Estimated by a model fitted to DFT

estimated r2SCAN+rVV10 run on P-3m1 Ta2C(10-10) on Im-3m Cs(110) finished: work of separation W_sep = 1.4 J m⁻²
estimated r2SCAN+rVV10 run on film of NiSb(10-11) on ThN(100) finished: work of separation W_sep = 2.5 J m⁻²